Learned estimates of DFT results for materials that may not exist:

Hf5CoSb2 (I4/mcm, no. 140) by ML-r2SCAN => shear modulus 55 GPa